Sr8TiMn3S12O4 (space group Pmm2) by ML-HSE06, on the structure from r2SCAN+U → electronic part of the relative permittivity (εel) 5.72
RhAlLa₆Se₁₂ (space group Cmc2₁) by ML-r²SCAN → electronic contribution to the dielectric constant from r2SCAN 7.99
ordered Sn₀.₅Si₀.₅Se (space group P2₁3) by ML-r2SCAN and r2SCAN+rVV10 → electronic part of the relative permittivity (εel) 9.7
ZnBeGe₂As₄ (space group I-4) by ML-HSE → electronic part of the relative permittivity (εel) 11.2
Bi2Te4O11 (space group C2/c) by ML-HSE → electronic part of the relative permittivity (εel) 4.71
CuF₂ (copper(II) fluoride) (space group P4₂/mnm) by ML-HSE → electronic part of the relative permittivity (εel) 2.51
La₂FrS₂F₅ (space group P-1) by ML-r²SCAN → electronic part of the relative permittivity (εel) 3.17
TmNd₃O₆ (space group R-3) by ML-r2SCAN and HSE06 → electronic part of the relative permittivity (εel) 3.67
Be₄KP₃ (space group P4/mmm) by ML-HSE06, on the structure from r2SCANh → HSE06 electronic dielectric constant 6.91
MgSnCSO6 (space group P2/c) by ML-r2SCANh → electronic part of the relative permittivity (εel) 3.07
ScGaO₃ (space group Im-3m) by ML-r2SCAN+U and HSE06 → electronic part of the relative permittivity (εel) 3.92
Cu₂Mn₂Li₆SiO₁₁ (space group Cc) by ML-r2SCAN+U and HSE06 → electronic part of the relative permittivity (εel) 3.87
Zr21Ti2Pd3O52 (space group Pmm2) by ML-r²SCAN → electronic contribution to the dielectric constant from r2SCAN 5.89
IrLi₄O₄ (space group I4/m) by ML-r2SCAN and HSE06 → electronic part of the relative permittivity (εel) 3.91
BaS₂F₁₀ (space group P2₁/m) by ML-r2SCAN and r2SCAN+rVV10 → electronic part of the relative permittivity (εel) 2.27
LaCsSe₂ (space group I4/m) by ML-r2SCAN and r2SCAN+rVV10 → electronic part of the relative permittivity (εel) 4.83
Rb₄H₂S (space group I4₁/amd) by ML-HSE → electronic part of the relative permittivity (εel) 2.77
Be₂SrFr₂F₈ (space group R-3m) by ML-HSE → electronic part of the relative permittivity (εel) 2.17
NiCs₂P₂O₆ (space group P2₁/c) by ML-HSE → electronic part of the relative permittivity (εel) 2.64
Ga₂CuCaSr₂F₁₄ (space group C2/c) by ML-HSE → electronic part of the relative permittivity (εel) 2.19
MgCs₂Cl₄ (space group Pnma) by ML-r²SCAN → electronic contribution to the dielectric constant from r2SCAN 2.45
Al₄ZnP₆ (space group C2/c) by ML-r²SCAN → electronic part of the relative permittivity (εel) 8.9
Sc₁₂Er₃GdO₂₄ (space group Ibca) by ML-r²SCAN → electronic contribution to the dielectric constant from r2SCAN 4.09
NiCdB₂F₁₀ (space group P2₁/m) by ML-HSE → electronic part of the relative permittivity (εel) 2.05